Values estimated by a neural network for known or invented materials (not calculations)

When a (010)-oriented Mo2WHfN6 surface in Cmcm is calculated with ML-DFT-r2SCAN, the surface energy γ is 2.32 J m-2. We ran ML-DFT-r2SCAN on amorphous Si15Se36Sn49 (remark: a learned potential made the glass) and found that its DC dielectric constant is 25.3. We ran ML-DFT-r2SCAN on Y2CuAg3Ga4 in P-4m2 and found that its elastic shear modulus is 28.9 GPa. When a (130)-oriented Mg3Sc5Al3Ge6Pd3Pt7 surface in Cm is calculated with ML-DFT-r2SCAN, the surface energy γ is 1.48 J m-2. When an isolated Sc solute atom in Cr in P4132 is calculated with ML-DFT-r2SCAN, the solution energy relative to the elemental solute is 1.33 eV. When BaCo3(P2O7)2 in P21/c is calculated with ML-r2SCAN+U and HSE06, the electronic dielectric constant is 2.91. We ran ML-DFT-r2SCAN on a (11-20)-oriented Sn3Al21Zr28Mg5 surface in P6/mmm and found that its workfunction is 3.94 eV. We ran ML-DFT-r2SCAN on V(S)[0] in CaBa3NaGeS4 in I-4 (S-rich conditions) and found that its formation enthalpy is 4.83 eV. When the (02-21) surface of AcCdAsSe in R3 (from the bulk band edges) is calculated with ML-r2SCAN+rVV10, the E_vac − E_VBM is 4.50 eV. We ran ML-DFT-HSE06 on TiRb2N2 in Pmma and found that its predicted band gap Eg is 2.30 eV. When K6Si8GeAs6 in Pccm is calculated with ML-r2SCANh, the electronic dielectric constant is 6.21. When amorphous tin silicon zirconium oxynitride (Sn0.48Si0.37Zr0.15O1.063N0.624) is calculated with ML-DFT-r2SCAN (remark: a learned potential made the glass), the DC dielectric constant is 16.8. We ran ML-DFT-r2SCAN on a (310)-oriented Cd2CaSe3 surface in Cmc21 and found that its surface energy γ is 0.38 J m-2. When InScSO2 in C2/c is calculated with ML-r2SCAN+rVV10, the average lattice thermal conductivity κL at room temperature without isotope scattering (Boltzmann transport equation, r2SCAN) is 7.0 W/mK. When a Ga0.0625Al0.9375Sb/InSb heterostructure on ZnSe(001) is calculated with ML-HSE06 with spin–orbit coupling (remark: this method failed a lab check), the VBO (Al0.9375Ga0.0625Sb relative to InSb) is -0.68 eV. When a MnSi gate electrode on Al2O3 is calculated with ML-DFT-r2SCAN (remark: a learned potential made the glass), the unrelaxed work of separation is 0.97 J m-2.